ML-r2SCAN meta-GGA gives GaAl4P5 [P21] a conduction-band effective mass of 0.42 m_0.

ML-r2SCAN+rVV10 predicts that BaCaMgSbAs [Cmc21] has a conduction-band effective mass of 0.36 m_0.